Estimated by a model fitted to DFT

{"formula": "diamond-cubic Ge", "case": "Si on the Ge sublattice paired with a single Se atom replacing Ge at nearest-neighbour distance", "xc": "estimated HSE06", "binding energy for E_F pinned at the conduction band's bottom [eV]": 0}
{"formula": "baddeleyite (ZrO2)", "case": "Si on O's site next to interstitial Cu", "xc": "surrogate HSE06", "stabilization energy of the pair in Si_O(-2) + Cu_i(-1) → Si_O–Cu_i(-3) [eV]": 0.82}
{"formula": "wurtzite GaN", "sg": "P63mc", "case": "extra, interstitial N atom beside C substituting for N", "xc": "ML-predicted HSE06", "complex binding energy for total charge +4 [eV]": 3.56}
{"formula": "zinc-blende InP", "case": "O at a site normally held by P as a nearest neighbour of Cl on the P sublattice", "xc": "ML-HSE06", "binding energy (attraction positive) for Cl_P(+1) + O_P(0) → Cl_P–O_P(+1) [eV]": 0.67}